| crystal | symmetry | method | static relative permittivity |
|---|---|---|---|
| Mg3ZnS4 | Pmn2_1, no. 31 | ML-r²SCAN+rVV10 and HSE06 | 6.7 |
| AgCuGa2Se4 | I-4, no. 82 | ML-r²SCAN | 11.6 |
| CdInSbSe | P-1, no. 2 | ML-r²SCAN and r²SCAN+rVV10 | 13.7 |
| LiI | Fm-3m | ML-r²SCAN | 16.2 |
| Cu3Mn4Si3O12Se | P-43n, no. 218 | ML-r²SCAN+U and HSE06 | 8.2 |
| Na6H14Os3F7 | P4bm, no. 100 | ML-r²SCAN | 6.9 |
| Rb3ClO | R3, no. 146 | ML-r²SCAN and r²SCAN+rVV10 | 7.2 |
| C34H18O2 | C2 | ML-r²SCAN | 4.01 |
| NaNbO2 | P6_3/mmc, no. 194 | ML-r²SCAN | 11.1 |
| Ba3Sn2Te7 | P21/c | ML-r²SCAN and r²SCAN+rVV10 | 15.3 |
| Ca2SiB12C3 | C2/m, no. 12 | ML-r²SCAN | 12.4 |
| SrMg3TiN4 | Cm, no. 8 | ML-r²SCAN | 15.8 |
| KMnAs | P4/nmm, no. 129 | ML-r²SCAN+rVV10 and HSE06 | 9.7 |
| K2NaNpO4 | P2/m, no. 10 | ML-r²SCAN | 10.5 |
| CaFeSbO5 | C2/c, no. 15 | ML-r²SCAN, with HSE06's ε∞ | 13.9 |
| Li4Ni3Mg(PO4)4 | C2, no. 5 | ML-r²SCAN+U, with HSE06's ε∞ | 7.8 |
| Si9O17Te | P2_1, no. 4 | ML-r²SCAN | 4.72 |
| SrScO3 | P2_1/c, no. 14 | ML-r²SCAN+U and HSE06 | 18.9 |
| CsRbCl2 | Cmcm, no. 63 | ML-r²SCAN and r²SCAN+rVV10 | 5.30 |
| Ba2SrCaS4 | P2/m, no. 10 | ML-r²SCAN and r²SCAN+rVV10 | 12.3 |
| Cd4OCl6 | P42/nmc | ML-r²SCAN | 9.9 |
| In2Ga4As3I3O12 | P-1, no. 2 | ML-r²SCAN, with HSE06's ε∞ | 9.1 |
| BaMnMoO6 | P312, no. 149 | ML-r²SCAN, with HSE06's ε∞ | 19.4 |
| Ga2TlN3 | Imm2, no. 44 | ML-r²SCAN | 16.5 |